Approximate values from a learned model for possibly hypothetical materials (not simulated directly)

| crystal | space group | case | functional | remark | result |
|---|---|---|---|---|---|
| RuIr₃Sn₈ (111) | #221 | - | ML-RPBE | - | RPBE-calculated oxygen adsorption energy ΔE_O* 1.02 eV |
| Ba6Ca2PuS6O6 | Pnma | - | ML-r2SCAN+rVV10 | without LO-TO splitting | maximum zone-center phonon frequency (no LO-TO splitting) 645 cm-1 |
| amorphous Ta₀.₄₆Al₀.₃₅Y₀.₁₉O₁.₉₆ | - | - | ML-r2SCAN | a learned potential made the glass | low-frequency dielectric constant 15.0 |
| InGaP₂ | #122 | C_{P} defect | ML-r2SCAN with HSE06 band edges | further charges may be stable | (0/−) CTL above the VBM 0.03 eV |
| Nb₄Zn₂Bi₂S₃O₂₆ | #113 | calculated at 300 K | ML-r2SCAN | - | phonon thermal conductivity of the isotopically pure crystal 1.24 W m-1 K-1 |
| ZnInAsS (112̄0) | #160 | from the bulk band edges | ML-HSE06 | - | ionisation energy 5.16 eV |
| La₃Mo₄O₁₆F | #2 | - | ML-r2SCAN | - | shear elastic modulus 28.4 GPa |
| amorphous Na₀.₅₇Al₀.₄₃O₀.₉₃ | - | - | ML-r2SCAN with HSE06's shift | a learned potential made the glass; this method failed a lab check | predicted Tauc band gap 4.35 eV |
| Pu₃TaN₄ (201) | #65 | - | ML-r2SCAN | - | surface energy σ 1.23 J/m² |
| amorphous SiCaOxNy (Si:Ca = 80:20, O:N = 52:48) | - | - | ML-r2SCAN+rVV10 | a learned potential made the glass | formation energy -2.10 eV/atom |
| CuTiTe2 | P63mc | - | ML-rev-vdW-DF2 | - | E_f -0.41 eV/atom |
| Ru(0001) on MgGa2O4(001) (spinel structure) | - | - | ML-r2SCAN+rVV10 with HSE06 band edges | - | Ec − EF at the interface 1.62 eV |
| amorphous SiLaOxNy (Si:La = 94:6, O:N = 31:69) | - | - | ML-r2SCAN | a learned potential made the glass | low-frequency dielectric constant 8.6 |
| amorphous Zn71Ga24Si5 oxide | - | - | ML-r2SCAN+rVV10 | a learned potential made the glass | E-modulus 91 GPa |
| Mn3In | Pm-3m | - | ML-r2SCAN | - | resistivity ρ at 300 K 36.6 μΩ-cm |
| CdC4N2H10Br4F6 | C2/c | - | ML-HSE06 | - | predicted VBM–CBM gap 4.59 eV |
| junction between β-(AlₓIn₁₋ₓ)₂O₃ (x = 0.75) and β-AlInₓGa₁₋ₓO₃ (x = 0.25), pseudomorphic on β-Al₁.₂₅In₀.₂₅Ga₀.₅O₃(2̄01) | - | - | an ML model of a dielectric-dependent hybrid + SOC | this method failed a lab check | hole barrier from β-Al₁.₅In₀.₅O₃ into β-AlIn₀.₂₅Ga₀.₇₅O₃ 0.02 eV |
| Al₂(SnN₂)₃ | #167 | B_{N} defect | ML-r2SCAN with HSE06 band edges | further charges may be stable | (0/−) CTL above the VBM 2.04 eV |
| KLiO2 | C2/m | (31-2) surface | ML-r2SCAN+rVV10 | - | surface energy σ 0.43 J/m² |
| BaMg₂Sn₂S₇ | #139 | - | ML-r2SCAN | - | average electron effective mass 0.227 m₀ |
| BaCaCuSb₂ | #36 | - | ML-r2SCAN+rVV10 | - | K0 42.6 GPa |
| amorphous Ge₀.₁₉As₀.₃₈Sb₀.₂₅Se₀.₁₈ | - | - | ML-r2SCAN with HSE06's shift | a learned potential made the glass; this method failed a lab check | predicted Tauc band gap 0.49 eV |
| SrHf₂MgZnO₇ | #139 | - | ML-r2SCAN | - | static relative permittivity 44.3 |
| Cs₃PaSe₄ (021) | #65 | - | ML-r2SCAN+rVV10 | - | ionisation energy 3.62 eV |
| Ag₆SiO₄(SO₄) | #141 | (101) facet | ML-r2SCAN | - | ionisation energy 5.90 eV |
| Sc2CuAl | P4/mmm | (100) surface | ML-r2SCAN | - | surface energy σ 1.69 J/m² |
| KTaO₃ (110) (Pm3̄m)/WSe₂ (0001) (P6₃/mmc) junction, lattice match 2 | - | - | ML-r2SCAN+rVV10 with HSE06 band edges | - | hole barrier from KTaO₃ into WSe₂ -2.63 eV |
| β-Al0.5In0.5GaO3/β-Ga2O3 on β-Al0.75In0.25GaO3(001) | - | - | an ML model of a dielectric-dependent hybrid + SOC | this method failed a lab check | electron barrier from β-Al₀.₅In₀.₅GaO₃ into β-Ga₂O₃ 0.04 eV |
| Y₃Sc₄BiS₁₂ (010) | #20 | from the bulk band edges | ML-HSE06 | - | ionisation energy 6.46 eV |
| amorphous Zn₀.₅₁Zr₀.₂₅Ge₀.₁₃Ti₀.₁₁O₁.₄₉ | - | - | ML-r2SCAN with HSE06's shift | a learned potential made the glass; this method failed a lab check | predicted Tauc band gap 4.21 eV |
| amorphous Si₀.₀₆Sb₀.₁₈Se₀.₆₅S₀.₁₁ | - | - | an ML model of a learned potential | - | ρ_mass 4.32 g/cc |
| GaAs0.8125Sb0.1875/Hg0.1875Zn0.1875Mg0.625S on GaAs(001) | - | - | ML-HSE06 + SOC | this method failed a lab check | electron barrier from GaAs₀.₈₁₂₅Sb₀.₁₈₇₅ into Hg₀.₁₈₇₅Zn₀.₁₈₇₅Mg₀.₆₂₅S -0.10 eV |